Estimates for ideal, clean interfaces

surrogate r2SCAN+rVV10 gives Cmc21 BaMgF4(010) on P63/mmc InGaO3(11-20) a work of separation of 0.8 J/m^2. surrogate r2SCAN+rVV10 gives ThNi2 (0001) grown on gadolinium tantalate (010) (remark: this method failed a lab check: work of separation) a work of separation of 1.8 J/m^2. surrogate r2SCAN+rVV10 predicts that Nb3B4 (101) grown on discandium carbide (0001) has a work of separation of 3.4 J/m^2. surrogate r2SCAN+rVV10 predicts that P63/mmc Tc(10-10) on P21212 Pd7Se4(100) has a work of separation of 3.4 J/m^2. surrogate r2SCAN+rVV10 gives titanium disilicide (111) [Fddd] grown on yttrium platinum antimonide (110) (remark: this method failed a lab check: work of separation) a work of separation of 1.9 J/m^2. surrogate r2SCAN+rVV10 predicts that indium (001) grown on Ta2Ni (110) has a work of separation of 3.1 J/m^2. surrogate r2SCAN+rVV10 predicts that TmIn3 (100) grown on magnesium ditelluride (100) (remark: this method failed a lab check: work of separation) has a work of separation of 1.4 J/m^2. surrogate r2SCAN+rVV10 gives Cd(0001) on Mo2C(101) (ζ-Fe2N structure) (remark: this method has passed no lab check, and failed one on pairs that react) a work of separation of 2.2 J/m^2. surrogate r2SCAN+rVV10 predicts that the interface between cobalt (0001) and molybdenum monoboride (110) (α-MoB type) (remark: this method has passed no lab check, and failed one on pairs that react) has a work of separation of 4.1 J/m^2. surrogate r2SCAN+rVV10 predicts that neodymium monoselenide (100) grown on AuSn (10-11) has a work of separation of 1.5 J/m^2. surrogate r2SCAN+rVV10 predicts that zirconium tritelluride (001) grown on lead sulfide (100) (remark: this method failed a lab check: work of separation) has a work of separation of 0.3 J/m^2. surrogate r2SCAN+rVV10 predicts that the interface between magnesium (0001) and molybdenum disilicide (110) (molybdenum disilicide type) (remark: this method has passed no lab check, and failed one on pairs that react) has a work of separation of 2 J/m^2. surrogate r2SCAN+rVV10 gives the interface between indium (101) and yttrium disilicate (111) (thortveitite type) (remark: this method failed a lab check: a work of adhesion's change between two substrates) a work of separation of 0.5 J/m^2. surrogate r2SCAN+rVV10 predicts that Cmcm CaPtO3(010) on Fm-3m PbS(111) has a work of separation of 2.3 J/m^2. surrogate r2SCAN+rVV10 gives zirconium silicate (110) grown on cesium dichloroiodide (10-11) a work of separation of 0.7 J/m^2. surrogate r2SCAN+rVV10 predicts that Fm-3m KF(100) on Fm-3m SnTe(110) has a work of separation of 0.2 J/m^2. surrogate r2SCAN+rVV10 gives lutetium monosulfide (100) grown on indium nitride (11-20) (remark: this method failed a lab check: work of separation) a work of separation of 2.1 J/m^2. surrogate r2SCAN+rVV10 gives iron platinum (100) grown on Cs2PtC2 (10-10) (remark: this method failed a lab check: work of separation) a work of separation of 0.6 J/m^2. surrogate r2SCAN+rVV10 gives zirconium silicon selenide (001) grown on thorium monotelluride (110) a work of separation of 1.1 J/m^2. surrogate r2SCAN+rVV10 gives TiAl(101) on Ca-ended CaZrO3(010) (orthorhombic perovskite structure) (remark: this method failed a lab check: a work of adhesion's change between two substrates) a work of separation of 1.4 J/m^2. surrogate r2SCAN+rVV10 predicts that P-6m2 TaN(10-11) on R-3m PtCoO2(01-12) has a work of separation of 4 J/m^2. surrogate r2SCAN+rVV10 predicts that P4/nmm Ta2Se(001) on Cmcm ZrSi2(001) has a work of separation of 0.6 J/m^2. surrogate r2SCAN+rVV10 predicts that Fm-3m HoTe(100) on P63/mmc WS2(0001) (remark: this method failed a lab check: work of separation) has a work of separation of 0.6 J/m^2. surrogate r2SCAN+rVV10 predicts that platinum monogermanide (101) grown on thallium (0001) has a work of separation of 1.5 J/m^2.